MnRu2In4 in P4/mmm, (113) surface by ML-DFT (r2SCAN) => surface energy 1.22 J/m2
Ti6NiGe in Pm-3, (221) facet by ML-DFT (r2SCAN) => surface energy 2.02 J/m2
CaZrO in P-3m1, (20-21) surface by ML-DFT (r2SCAN) => surface energy 1.00 J/m2
TiTaCN in P-3m1, (10-10) facet by ML-DFT (r2SCAN) => surface energy 2.37 J/m2
Hg8Tc7RhO16 in C2/m, (10-1) facet by ML-DFT (r2SCAN) => surface energy 0.66 J/m2
RaPa2N4 in Fd-3m, (310) facet by ML-DFT (r2SCAN) => surface energy 1.06 J/m2
K9BeAs5 in P1, (01-1) surface by ML-r2SCAN+rVV10 => surface energy 0.33 J/m2
La6YBiO12 in R-3, (0001) surface by ML-DFT (r2SCAN) => surface energy 0.87 J/m2
Y2Mg5 in Ibam, (101) facet by ML-DFT (r2SCAN) => surface energy 0.95 J/m2
La2Mn3ZnSi4 in P-4m2, (102) facet by ML-DFT (r2SCAN) => surface energy 1.25 J/m2
Ba3In2MoO9 in P6_3/mmc, (21-30) facet by ML-DFT (r2SCAN) => surface energy 1.04 J/m2
Mg3Pt in Pm-3n, (211) surface by ML-DFT (r2SCAN) => surface energy 1.03 J/m2